These calculated values have been blurred a little, so none is exact

| compound | symmetry | case | functional | remark | result |
|---|---|---|---|---|---|
| beta-Si₃N₄ | - | hafnium incorporated on the silicon sublattice paired with oxygen incorporated on the nitrogen sublattice (Hf_Si–O_N) | approximate hybrid DFT (HSE06) | some electrons of Hf_Si(-2) may be the host's own; the host may rearrange around O_N(-1) | association energy (Hf_Si²⁻ + O_N¹⁻ ⇌ (Hf_Si-O_N)³⁻, positive if bound) 1.85 eV |
| cubic CaF₂ | - | calcium–fluorine divacancy (v_Ca–v_F) | approximate hybrid DFT (HSE06) | the host may rearrange around v_Ca–v_F(+2); a lower state of v_Ca–v_F(+2) may be missing; the host may rearrange around v_Ca–v_F(+1) | charge-state transition level (2+/1+) referenced to the VBM 0.55 eV |
| ZnS | F4̄3m, cubic | titanium interstitial migration, zinc-blende, doubly positive, unpaired electrons: 2 | approximate hybrid DFT (HSE06) | - | ΔEm for 3D migration 1.09 eV |
| cubic BN | - | beryllium incorporated on the boron sublattice paired with a missing boron atom (Be_B–v_B) | approximate hybrid DFT (HSE06) | Be_B–v_B(-3) may not be converged; Be_B–v_B can rearrange into a lower defect | association energy (Be_B¹⁻ + v_B²⁻ ⇌ (Be_B-v_B)³⁻, positive if bound) -1.34 eV |
| wurtzite GaN | - | arsenic incorporated on the nitrogen sublattice paired with carbon incorporated on the gallium sublattice (As_N–C_Ga) | approximate hybrid DFT (HSE06) | As_N–C_Ga(+5) may not be converged; As_N–C_Ga can rearrange into a lower defect | association energy (As_N¹⁺ + C_Ga²⁺ + 2 h⁺ ⇌ (As_N-C_Ga)⁵⁺, positive if bound) 2.07 eV |
| monoclinic HfO2 | P21/c | C on O's site next to Ta on Hf's site | approximate hybrid DFT (HSE06) | - | charge-state transition level (3+/2+) under the CBM 2.84 eV |
| ordered Hf₀.₅Zr₀.₅O₂ | Pc, monoclinic | scandium incorporated on the hafnium sublattice paired with strontium incorporated on the hafnium sublattice (Sc_Hf–Sr_Hf), ordered alloy | approximate hybrid DFT (HSE06) | the host may rearrange around Sc_Hf–Sr_Hf(+2); the host may rearrange around Sr_Hf(+2) | association energy (Sc_Hf⁰ + Sr_Hf²⁺ ⇌ (Sc_Hf-Sr_Hf)²⁺, positive if bound) 0.42 eV |
| C | Fd3̄m, cubic | cobalt interstitial migration, diamond-cubic, singly positive, unpaired electrons: 2 | approximate DFT (r2SCAN) | - | ΔEm for 3D migration 1.16 eV |
| monoclinic ZrO₂ | - | aluminum incorporated on the zirconium sublattice paired with magnesium incorporated on the zirconium sublattice (Al_Zr–Mg_Zr) | approximate hybrid DFT (HSE06) | - | association energy (Fermi level at the conduction band minimum, positive if bound) 0.28 eV |
| InGaZnO4 | P2/m | vacancy of Zn next to a vacancy of Zn, an ordered alloy | approximate hybrid DFT (HSE06) | v_Zn–v_Zn can rearrange into a lower defect; the host may rearrange around v_Zn(+1); a lower state of v_Zn(+1) may be missing | association energy (v_Zn²⁻ + v_Zn¹⁺ ⇌ (v_Zn-v_Zn)¹⁻, positive if bound) 1.49 eV |
| α-Al₂O₃ | - | yttrium incorporated on the aluminum sublattice paired with zinc incorporated on the aluminum sublattice (Y_Al–Zn_Al) | approximate hybrid DFT (HSE06) | - | association energy (Y_Al¹⁺ + Zn_Al¹⁺ ⇌ (Y_Al-Zn_Al)²⁺, positive if bound) 0.31 eV |
| HfSiO4 | I41/amd | Y on Hf's site next to Y on Hf's site | approximate hybrid DFT (HSE06) | - | association energy (Y_Hf⁰ + Y_Hf⁰ ⇌ (Y_Hf-Y_Hf)⁰, positive if bound) 0.32 eV |
| zinc-blende SiGe | F-43m | vacancy of Si next to a vacancy of Si, an ordered alloy | approximate hybrid DFT (HSE06) | v_Si–v_Si(+1) can rearrange into a lower defect; v_Si–v_Si can rearrange into a lower defect | association energy (v_Si⁰ + v_Si¹⁺ ⇌ (v_Si-v_Si)¹⁺, positive if bound) 0.45 eV |
| In₂O₃ | Ia3̄, cubic | lanthanum interstitial migration, bixbyite, triply positive | approximate hybrid DFT (HSE06) | - | ΔEm for 3D migration 2.95 eV |
| low quartz (SiO₂) | - | arsenic incorporated on the silicon sublattice paired with magnesium incorporated on the silicon sublattice (As_Si–Mg_Si) | approximate hybrid DFT (HSE06) | - | charge-state transition level (0/1-) under the CBM 5.61 eV |
| 4H-SiC | P6₃mc, hexagonal | carbon divacancy (v_C–v_C) | approximate hybrid DFT (HSE06) | - | association energy (Fermi level in the middle of the gap, positive if bound) 0.99 eV |
| 2H-AlN | - | carbon incorporated on the nitrogen sublattice paired with lithium incorporated on the aluminum sublattice (C_N–Li_Al) | approximate hybrid DFT (HSE06) | C_N–Li_Al can rearrange into a lower defect | charge-state transition level (1-/2-) referenced to the VBM 2.34 eV |
| cubic Sc₂O₃ | Ia3̄, cubic | magnesium incorporated on the scandium sublattice paired with silicon incorporated on the scandium sublattice (Mg_Sc–Si_Sc) | approximate hybrid DFT (HSE06) | - | association energy (neutral defects, positive if bound) 5.1 eV |
| Nb | Im3̄m, cubic | diffusion of the Pd_Nb-v_Nb complex, bcc | approximate DFT (r2SCAN) | - | ΔEm for 3D migration 1.38 eV |
| AlAs | F4̄3m, cubic | nitrogen interstitial migration, zinc-blende, singly negative | approximate DFT (r2SCAN) | - | ΔEm for 3D migration 1.61 eV |
| wurtzite ZnO | P63mc | N on O's site next to N on O's site | approximate hybrid DFT (HSE06) | the host may rearrange around N_O–N_O(+3) | charge-state transition level (3+/2+) referenced to the VBM 0.89 eV |
| CuAu-I ordered In₀.₅Ga₀.₅As | P4̄m2, tetragonal | sulfur incorporated on the arsenic sublattice paired with a missing gallium atom (S_As–v_Ga), ordered alloy | approximate hybrid DFT (HSE06) | - | charge-state transition level (1-/2-) referenced to the VBM 0.07 eV |
| zinc blende GaAs | - | magnesium incorporated on the gallium sublattice paired with a missing arsenic atom (Mg_Ga–v_As) | approximate hybrid DFT (HSE06) | v_As can rearrange into a lower defect | association energy (Mg_Ga¹⁻ + v_As¹⁺ ⇌ (Mg_Ga-v_As)⁰, positive if bound) 0.74 eV |
| Y3Al5O12 | Ia-3d | La migration by the interstitial mechanism, garnet, charge +3 | approximate DFT (r2SCAN) | r2SCAN's barrier changed by -0.34 eV from the smaller supercell to the larger, so it may not be converged in the cell's size; In r2SCAN a form with the displaced host atom further from the guest, or the host further rearranged, lies up to 0.4 eV below the lowest compact form | ΔEm for 3D migration 2.08 eV |